compound & space group & case & theory & remark & result \\
\hline
Ir(111) in contact with La2SiO5(−101) (X1 oxyorthosilicate structure) & - & - & ML-r2SCAN+rVV10 with HSE06 band edges & - & electron barrier 3.5 eV \\
Mo(111) contact to 1L SnSe2 & - & - & ML-r2SCAN+rVV10 with HSE06 band edges & this method failed a lab check & electron barrier 0.3 eV \\
Hf28ZrSc8Zn35Tc4 & P4/mmm & - & ML-r²SCAN & - & plasma frequency 2.1 eV \\
CsTl4Br5 & Immm & - & ML-HSE & - & estimated band gap 3.3 eV \\
NiAs(10-10) on top of CuInSe2(110) & - & - & ML-r2SCAN+rVV10 & this method failed a lab check & work of separation 0.7 J/m² \\
Ta3Nb8V3Fe16W2 & R-3m & - & ML-r²SCAN & - & shear modulus 91 GPa \\
LiTaOsSn & F-43m & temperature: 300 & ML-r²SCAN & - & mean lattice thermal conductivity with one isotope of each element at 300 K by the Boltzmann equation in r2SCAN 19 W/(m K) \\
Ta25As31S44 glass & - & - & ML-r2SCAN with HSE06's shift & a learned potential made the glass; this method failed a lab check & estimated Tauc gap 1.8 eV \\